(0 0 1)-oriented As3 Cd2 P1 Sn2 surface in No. 5, from the bulk band edges by ML-HSE06 => ionization energy 4.78 eV